Source of all values: a machine-learned model estimating the named method's output, not calculations or measurements. Some random noise has been added.

The binding energy (positive if they attract) (between neutral defects) obtained with surrogate HSE06 for a $\mathrm{Ta_{Ge}}$-$\mathrm{Sn_{Ge}}$ pair in α-Ge is about 0.2 eV.
Surrogate HSE06 association energy for neutral pair from neutral constituents (isolated defects minus complex) for a pair made of Au at an interstitial site and C at an interstitial site (Auᵢ–Cᵢ) in diamond-cubic germanium (Fd3̄m): 1.68 eV.
We report the surrogate HSE06 binding energy Eb (neutral defects, energy cost of separating the pair) for an Ag_{Ge}-Ba_{Ge} pair in Ge (germanium) as about 1.8 eV.
Evaluating the pair binding energy (neutral defects, positive = bound) for lithium at an interstitial site next to molybdenum at an interstitial site (Li_i–Mo_i) in Si (silicon) with surrogate HSE06 gives about 1.0 eV.
Q: What is the surrogate HSE06 pairing energy (neutral pair from neutral constituents, > 0 is attractive) for an iron substitutional on silicon paired with a vanadium substitutional on germanium in zincblende Si0.5Ge0.5 (ordered alloy)? A: about 2.7 eV.
Evaluating the binding energy of the complex (energy cost of separating the pair) for neutral defects for P on Ge's site next to Zn on Ge's site in zinc-blende SiGe (F-43m, an ordered alloy) with surrogate HSE06 gives 1.29 eV.
As for the defect in diamond cubic Si made by adding Mo at an interstitial site to the vacancy-centred PV cluster, the interstitial trapping energy (energy before capture minus energy after, neutral charge states throughout) with surrogate HSE06 comes out at 3.48 eV.
Note that the surrogate HSE06 E_bind (energy cost of separating the pair) for neutral pair from neutral constituents for a defect pair of a Pt-for-Ge substitution and a Si vacancy (PtGe–VSi) in zincblende Si0.5Ge0.5 (alloy in an ordered configuration) is 1.6 eV.
Using surrogate HSE06, we find that the trap binding energy (last interstitial only, all species neutral, positive if trapped) for one Ru atom in an interstitial position added to the vacancy-centred Ga2V cluster in diamond-cubic germanium is 3.8 eV.
Here the association energy (positive means attraction) for neutral defects for a complex of a Li interstitial and a substitutional P impurity at the Ge site in zinc-blende Si0.5Ge0.5 (compositionally ordered alloy) is given by surrogate HSE06 as about 0.5 eV.
In the surrogate HSE06 description of an extra Cr atom between lattice sites added to the dopant-decorated vacancy NV in diamond cubic Si, the interstitial trapping energy (energy before capture minus energy after, neutral charge states throughout) is 2.8 eV.
For the Mo–P complex (Mo_Ge–P_Ge) in α-Ge, surrogate HSE06 gives the binding energy (positive if they attract) (between neutral defects) as 1.5 eV.
Evaluating the association energy (positive means attraction) for neutral defects for Be on Si's site next to Zr on Si's site in diamond cubic Si (Fd-3m) with surrogate HSE06 gives 1.09 eV.
As for the defect in diamond-cubic Ge made by adding an extra Al atom between lattice sites to a vacancy with four Bi on neighbouring lattice sites, the interstitial trapping energy (energy before capture minus energy after, neutral charge states throughout) with surrogate HSE06 comes out at 1.0 eV.
